Estimated by a model fitted to DFT

{"formula": "B3 AlAs", "case": "single Cl interstitial adjacent to Sb at a site normally held by Al", "xc": "ML-predicted HSE06", "complex binding energy for total charge +3 [eV]": -0.67}
{"formula": "anatase TiO2", "case": "S substituting for O paired with Si in place of one Ti atom", "xc": "ML-HSE06", "energy gain upon S_O(0) + Si_Ti(0) → S_O–Si_Ti(0) [eV]": 0.46}
{"formula": "silicon", "case": "complex of the K_i defect and P at a site normally held by Si at nearest-neighbour separation", "xc": "estimated HSE06", "binding energy (positive if they attract) (Fermi level at the conduction band's bottom) [eV]": 0.08}
{"formula": "ZnS", "sg": "F-43m", "case": "interstitial tellurium diffusion, zinc-blende, charge -2", "xc": "surrogate r2SCAN", "migration energy [eV]": 1}